Estimates, from a fitted model

Yes — the room-temperature ML-estimated Poisson's ratio of LaEu2NbO7 (#63) is 0.32.